Estimated by a model fitted to DFT

At the ML-estimated r²SCAN+rVV10 level, AgAlSe2(101) with a TiO2(100) (P42/mnm) overlayer shows a W_sep of 0.5 J m⁻².

At the ML-estimated r²SCAN+rVV10 level, P-3m1 Ta2C(01-11) on P4/nmm PbBrF(001) (remark: this method failed a lab check: work of separation) shows a W_sep of 0.97 J m⁻².

At the ML-estimated r²SCAN+rVV10 level, BaSiN2(010) with a KCl(110) overlayer shows a W_sep of 0.38 J m⁻².

At the ML-estimated r²SCAN+rVV10 level, P63/mmc Ti3Al(10-10) on Cmcm VB(010) shows a W_sep of 5.09 J m⁻².

According to ML-estimated r²SCAN+rVV10, P42/nmc Nb4O5(100) on Fm-3m Al(100) has a W_sep of 2.69 J m⁻².

At the ML-estimated r²SCAN+rVV10 level, Re(0001)/CaO(110) (rock salt structure) (remark: this method failed a lab check: a work of adhesion's change between two substrates) shows a W_sep of 1.65 J m⁻².

According to ML-estimated r²SCAN+rVV10, P4/mmm CoPt(001) on Im-3m W(110) has a W_sep of 6.08 J m⁻².

At the ML-estimated r²SCAN+rVV10 level, SrZn2P2(0001) with a MgTe2O5(010) overlayer shows a W_sep of 0.68 J m⁻².